Values estimated by a neural network for known or invented materials (not simulated directly)

* La₂SnO₅ [#62], antisite La on the Sn sublattice, at the chemical potential limit most favorable to the defect: ML-r2SCAN with HSE06 band edges (remark: further charges may be stable) midgap formation energy 1.0 eV